# Output of a DFT surrogate for possibly hypothetical materials

With ML-r2SCAN+rVV10, we obtain for monoclinic SOBr2 (P21/c) a shear modulus of 5.4 GPa. Calculations on melt-quenched amorphous Ga2O3–Y2O3 (89 mol% Ga2O3, 11 mol% Y2O3) with ML-r²SCAN (remark: a learned potential made the glass) yield a formation energy of -2.39 eV/atom. With ML-r2SCAN+rVV10, we obtain for monoclinic RbAg2Se2 (Cm) a static dielectric constant of 12.4. Calculations on the Co3Pb–ZrO2 interface, with 2 interfacial O atoms per nm² with ML-r²SCAN (remark: a learned potential made the glass; this method failed a lab check) yield an effective work function of 4.56 eV. Calculations on a dilute Ba solute in Au (Fm-3m) with ML-r²SCAN yield a heat of solution from its element of -0.27 eV. With ML-r2SCAN+rVV10 with HSE06 band edges, we obtain for a Dy substitutional on Sb in orthorhombic Rb7BaSbTe3 (Pnma) (optimal growth conditions for forming the defect) (remark: further charges may be stable) a formation energy with Fermi level in mid gap of 2.34 eV. With ML-HSE, we obtain for cubic PtTi3O8 (Ia-3) (remark: without LO-TO splitting) a highest zone-center phonon frequency of 817 cm-1. Calculations on trigonal Mg2Ta12V8Ni3O55 (P-3m1) with ML-r2SCAN and HSE06 yield an electronic permittivity of 4.11. Calculations on melt-quenched amorphous Si0.7Ta0.3O1.41N0.49 with an ML model of a learned potential yield a density of 4.10 g/cm³. Calculations on rhombohedral Y3O3(PO4) (R3m) with ML-HSE yield an electronic permittivity of 3.13. Calculations on melt-quenched amorphous Ge26Te27Se32S15 (at.%) with ML-r2SCAN+rVV10 (remark: a learned potential made the glass) yield a formation energy of -0.12 eV/atom. With ML-r²SCAN, we obtain for rhombohedral GaAg2GeF12 (R3c) a shear modulus of 18.4 GPa. With ML-HSE06+SOC, we obtain for In0.5Al0.5As0.8125Sb0.1875/AlAs0.4375Sb0.5625 on GaAs(001) (remark: this method failed a lab check) an electron barrier from the first layer into the second of -0.01 eV. Calculations on the interface between RuAl (110) and O-ended PdCoO2 (0001) (delafossite type) with ML-r2SCAN+rVV10 (remark: this method failed a lab check) yield a work of separation of 3.48 J/m². With ML-r2SCAN with HSE06 band edges, we obtain for Co on Al's site in Ag2AlBSe4 (I-4) (remark: further charges may be stable) a transition level above valence band (0/-1) of 0.68 eV. With ML-r2SCAN+rVV10 with HSE06 band edges, we obtain for Cmcm CaPtO3(110) on Fdd2 Ag2O3(110) a valence offset (film less substrate) of 0.58 eV.